Surrogate-model predictions

4H-SiC (P63mc), Cl on C's site next to interstitial Mn; estimated hybrid DFT (HSE06) (remark: shallow levels aren't counted); (+4/+3) thermodynamic transition level above the valence band edge 0.49 eV
theta-aluminium oxide, N–Sn defect pair (N_i–Sn_Al); estimated hybrid DFT (HSE06); association energy (positive if bound) for (Sn_Al–N_i)′′ from Sn_Al′ + N_i′ -0.07 eV
monoclinic hafnium dioxide (P21/c), Sn–Ag defect pair (Sn_Hf–Ag_Hf); surrogate hybrid DFT (HSE06); association energy (positive if bound) for Fermi level at the host's own trapped hole's level 0.09 eV
monoclinic zirconium oxide, Cl–Ga defect pair (Cl_i–Ga_Zr); ML-predicted hybrid DFT (HSE06); association energy (positive if bound) for neutral pair from neutral constituents 2.66 eV